Neural-network predictions (not simulated directly):

With ML-r²SCAN, we obtain for Ag₂₄P₇NSe₃₂ (Cm) an estimated least direct gap with spin-orbit coupling of 0.65 eV. Calculations on Ba₆Sb₂AsN (P2₁/c) with ML-r²SCAN+rVV10 yield an estimated least direct gap with spin-orbit coupling of 1.05 eV. Calculations on Zr2Pt2InSb (I-42d) with ML-HSE yield an estimated least direct gap with spin-orbit coupling of 1.26 eV. Calculations on MgBe5N4 (R3m) with ML-HSE yield an estimated least direct gap with spin-orbit coupling of 4.76 eV. With ML-GW (G0W0 from r²SCAN), we obtain for CrLa₃SiO₈ (P2/m) an estimated least direct gap with spin-orbit coupling of 4.88 eV. With ML-HSE, we obtain for BiLaAl2S6 (C2/c) an estimated least direct gap with spin-orbit coupling of 2.56 eV. Calculations on Al2PAs (P-4m2) with ML-GW (G0W0 from r²SCAN) yield an estimated least direct gap with spin-orbit coupling of 2.35 eV. With ML-r²SCAN, we obtain for CuBi₂SbO₆ (P2₁/c) an estimated least direct gap with spin-orbit coupling of 1.57 eV. Calculations on ordered Li₀.₅Cs₀.₅F (C2/m) with ML-HSE yield an estimated least direct gap with spin-orbit coupling of 8.27 eV. With ML-HSE, we obtain for Pb₂Sn₃Sr₅K₁₀O₂₀ (P1) an estimated least direct gap with spin-orbit coupling of 3.01 eV. With ML-HSE, we obtain for four-layer Aurivillius strontium bismuth titanate (Cmc2₁) an estimated least direct gap with spin-orbit coupling of 3.78 eV. With ML-r²SCAN, we obtain for KPV₂O₈ (I4̄) an estimated least direct gap with spin-orbit coupling of 2.79 eV. Calculations on LiGeF₃ (P2₁/m) with ML-r²SCAN+rVV10 yield an estimated least direct gap with spin-orbit coupling of 4.70 eV. Calculations on Na₂Sb₄O₁₁ (Pmna) with ML-HSE yield an estimated least direct gap with spin-orbit coupling of 3.53 eV. With ML-GW (G0W0 from r²SCAN), we obtain for Hg₃Mg₉S₈O₄ (R3m) an estimated least direct gap with spin-orbit coupling of 2.29 eV. Calculations on NbTaCs₂Se₄ (P6̄m2) with ML-r²SCAN yield an estimated least direct gap with spin-orbit coupling of 0.82 eV. Calculations on Ag₂TlNaTe₂ (P3̄m1) with ML-r²SCAN+rVV10 yield an estimated least direct gap with spin-orbit coupling of 0.49 eV. With ML-HSE, we obtain for SiSbF₇ (P1̄) an estimated least direct gap with spin-orbit coupling of 6.62 eV. Calculations on TaAgCs₂S₄ (Fddd) with ML-r²SCAN+rVV10 yield an estimated least direct gap with spin-orbit coupling of 2.96 eV. Calculations on GeNb2MoS6 (P6322) with ML-r²SCAN+rVV10 yield an estimated least direct gap with spin-orbit coupling of 0.59 eV. With ML-r²SCAN+rVV10, we obtain for MgBi₂S₄ (R3̄m) an estimated least direct gap with spin-orbit coupling of 0.87 eV. Calculations on CdCs₄Sb₂ (R3̄m) with ML-r²SCAN+rVV10 yield an estimated least direct gap with spin-orbit coupling of 1.13 eV. With ML-r²SCAN+rVV10, we obtain for CdSHBr (C2/m) an estimated least direct gap with spin-orbit coupling of 2.80 eV. With ML-HSE, we obtain for NiSnO3 (Pnma) an estimated least direct gap with spin-orbit coupling of 2.99 eV.